Machine-learning estimates for known or invented materials (not first-principles results):

Crystal  Symmetry  Functional  Result
Ca2RhO10  #55  ML-DFT (r2SCAN)  R(550 nm) 22.1 %
Ti6Ir5Zn  #12  ML-DFT (r2SCAN)  RMS Fermi velocity 2.80 ×10⁵ m/s